Approximate values: calculated results with some random noise added.

The short answer is that the approximate r2SCAN (VASP, unrelaxed, k points: 4) ΔE_seg (bulk reference) for substitutional Al on Si site 2 (2 Ge and 2 Si neighbors) in layer 2 of the a-Ti0.50(Si,Ge)0.50/Si0.5Ge0.5 interface (sample 3) is about -0.3 eV.
Q: What is the approximate r2SCAN meta-GGA E(solute at interface) − E(solute in bulk In0.5Al0.5As) for Cu as an interstitial at the interface of In0.5Al0.5As on InP(001) (0.72×10¹⁴ per cm²)? A: -0.05 eV.
Property: barrier to long-range migration in three dimensions; system: Al migration by the interstitial mechanism in C (Fd-3m, diamond-cubic, charge +1); approximate HSE06 hybrid DFT value: about 0.50 eV.
Property: metastable charge-state transition level (+/0) referenced to the VBM; system: a Sc-for-Hf substitution next to a Sn-for-Hf substitution in m-hafnia; approximate HSE06 hybrid DFT value: 0.03 eV.
Here the VBO (film − the substrate) for a TlBr (110) [Pm-3m]/La2O3 (0001) [P-3m1] stack is given by approximate r2SCAN+rVV10 with HSE06 band edges as 0.81 eV.
The entry for an AlSb/In0.3125Al0.6875As0.25Sb0.75 heterostructure on GaSb(001) records the approximate HSE06 + SOC CBO (second layer − the first layer) as about 0.05 eV.
The E_seg (from bulk Si) obtained with approximate r2SCAN meta-GGA for N substituting for Ge or Si at the Si0.5Ge0.5/Si(001) heterointerface (1.69×10¹⁴ per cm²) (remark: another sort of site lies lower; the alloy is an ordered stand-in) is -0.15 eV.
When CoAl (110) [Pm-3m] deposited on Si (110) [Fd-3m] (remark: this method failed a lab check: work of separation) is treated with approximate r2SCAN+rVV10, the separation work is about 2.77 J m-2.
Approximate r2SCAN+rVV10 with HSE06 band edges VBO (bottom layer − the top layer) for GaSe on BiI3 (remark: this method failed a lab check: barrier for holes): about -0.40 eV.
Approximate r2SCAN meta-GGA partitioning energy (bulk Ge minus bulk Si) for P replacing Ge or Si at the interface between Ge and the Si(110) substrate (1.59×10¹⁴ per cm²): about 0.11 eV.
In approximate HSE06 + SOC, the VBO (first layer − the second layer) associated with an In0.5Al0.125Ga0.375As0.8125P0.1875/Hg0.1875Zn0.4375Cd0.375S0.4375Se0.375Te0.1875 heterostructure on InP(110) is 0.44 eV.
